Machine-learning estimates, not calculations

ML-estimated r2SCAN+rVV10 predicts that NbP(001)/cubic CdSe(110) (remark: this method failed a lab check: work of separation) has a separation work of 2.1 J m-2.
ML-estimated r2SCAN+rVV10 gives Nb2AlC(0001)/Ir(111) a separation work of 6.3 J m-2.
ML-estimated r2SCAN+rVV10 gives the Ca(111)/RuO2(110) (rutile type) interface (remark: this method has passed no lab check, and failed one on pairs that react) an ideal work of separation (W_sep) of 4 J m-2.
ML-estimated r2SCAN+rVV10 gives V3Si(100)/V6Si5(010) a separation work of 4.5 J m-2.